ML estimates for possibly hypothetical materials.

- ThNpPaC₂O₃ (space group No. 160): ML-r2SCAN hole effective mass in the ab plane 3.4 m_0